Estimates, from a fitted model

Each compound, then its ML-estimated energy gap [eV]
Cs₀.₄₇Rb₀.₅₃SnI₃: 1.43
OsNiSr₂O₆: 0.62
Cu₂MgSiI₄ (Pmn2₁, No. 31): 2.67
Rb₂Zr₀.₂₅Hf₀.₇₅Cl₄Br₂: 4.05
In₄S₁.₈Se₁.₂: 0.82
SnLa₂Se₅: 0.77
Sr₀.₁Mg₀.₉O: 7.00
CdYCsTe₃: 1.82
Al₀.₅₁Ga₀.₄₉N: 4.57
Rb₂Se₀.₀₄Te₀.₉₆: 2.76
Rb₄BaGe₂Se₆: 2.42
TmNa₃Si₂O₇: 5.93
H0.1Ni0.9Ge1.1Ga0.9N3: 2.52
RuOBr0.4Cl0.6: 1.27
InNaGe₃Se₈: 2.22
Sr₀.₁Ca₀.₉Nb₄O₈: 0.45
Cr0.28InFe0.72O3: 1.89
LaCr₀.₉Rh₀.₁O₃: 2.43
Cs₂AgBi₀.₆Sb₀.₄Br₆ (Fm3̄m, No. 225): 2.14
LaMn2C3O9F: 4.99
Al₄Ba₃O₉: 5.88
H₀.₄₆V₀.₉₅Co₀.₀₅O₂: 0.97
AgB₂O₆Ta: 3.69
NaN₀.₇₅B₁₄.₂₅ (Imma, No. 74): 1.74
Tl₀.₉₈In₀.₀₂Br: 2.72
TeS₀.₁O₁.₉: 3.51
Hg₃Pb₂Se₂I₆: 2.02
K2Sr4HgSe4S2: 2.46
SnYbKSe₄: 1.31
Sn₀.₉₈Ge₀.₀₂O: 1.28
GeTe₀.₉₅Se₀.₀₅: 0.66
SnNd₃NaS₇: 2.39